Within ML-r2SCAN+rVV10, rhombohedral Ag2O3 (R-3) (T = 300 K) is found to have an isotopically pure lattice thermal conductivity of 20.1 W/(m K).
Within ML-r2SCAN+U, triclinic Ga2Mo3PtO10 (P-1) is found to have a shear modulus of 90 GPa.